Estimated by a model fitted to DFT

At the estimated HSE06 hybrid DFT level, Ag on Zn's site next to Cd on Zn's site in wurtzite ZnO (P63mc) shows an association energy for Ag_Zn× + Cd_Zn• → (Ag_Zn–Cd_Zn)• (positive if bound) of 0.18 eV. At the estimated HSE06 hybrid DFT level, a S–Li defect pair (S_O–Li_Al) in corundum (Al₂O₃) (remark: shallow levels aren't counted) shows a trap level Et − Ev (2+/3+) of 1.22 eV. According to ML-estimated HSE06 hybrid DFT, an O–Te defect pair (Oᵢ–Te_O) in monoclinic HfO₂ has an association energy for neutral defects (positive if bound) of 2.15 eV. According to surrogate HSE06 hybrid DFT, a Sr–Ca defect pair (Sr_W–Ca_W) in tungstenite (WS₂) (P6₃/mmc) has an association energy for neutral defects (positive if bound) of 1.93 eV. At the ML-HSE06 hybrid DFT level, a P–Be defect pair (P_O–Be_Hf) in monoclinic ordered Hf₀.₅Zr₀.₅O₂ (Pc) (long-range-ordered alloy) (remark: shallow levels aren't counted) shows a trap level Et − Ev (3+/5+) of 1.57 eV. At the ML-predicted HSE06 hybrid DFT level, a Cl–P defect pair (Clᵢ–P_Ge) in diamond-cubic Ge (remark: shallow levels aren't counted) shows a trap level Et − Ev (+/2+) of 0.27 eV. According to ML-predicted HSE06 hybrid DFT, interstitial vanadium neighboring Si at the Y position in cubic Y₂O₃ (Ia3̄) has an association energy for Fermi energy at the conduction band edge (positive if bound) of 1.98 eV. According to estimated HSE06 hybrid DFT, v_Ca-mediated Nb_Ca diffusion in fluorite-type CaF₂ (Fm3̄m) (q=+1) has a migration barrier of 2.87 eV. At the ML-estimated HSE06 hybrid DFT level, a Mn–Be defect pair (Mnᵢ–Beᵢ) in diamond (C) (remark: shallow levels aren't counted) shows a trap level Et − Ev (0/+) of 4.1 eV. At the ML-estimated HSE06 hybrid DFT level, a Mg–Fe defect pair (Mg_Al–Fe_Al) in w-AlN shows an association energy for Fermi energy at mid-gap (positive if bound) of 0.08 eV. According to ML-predicted r2SCAN meta-GGA, Ru migration by the vacancy mechanism in SiC (F-43m) (3C, on C's site, paired with a vacancy of C, charge 0) has a migration barrier of 5.21 eV. According to ML-predicted HSE06 hybrid DFT, a Cl–Mn defect pair (Clᵢ–Mn_B) in h-BN (P6₃/mmc) (remark: shallow levels aren't counted) has a trap depth Ec − Et (0/+) of 3.68 eV. At the ML-estimated HSE06 hybrid DFT level, a Cu–vacancy defect pair (Cuᵢ–v_Si) in α-quartz SiO₂ (P3₂21) shows an association energy for neutral defects (positive if bound) of 6.6 eV. At the ML-estimated r2SCAN meta-GGA level, v_Cd-mediated Mn_Cd diffusion in zinc-blende CdTe (F4̄3m) (q=+3) shows a migration barrier of 1.83 eV. At the ML-predicted r2SCAN meta-GGA level, v_Zr-mediated As_Zr diffusion in rock-salt ZrN (Fm3̄m) shows a migration barrier of 3.12 eV. According to ML-predicted r2SCAN meta-GGA, v_N-mediated Ni_N diffusion in WC-type TaN (P6̄m2) has a migration barrier of 4.8 eV.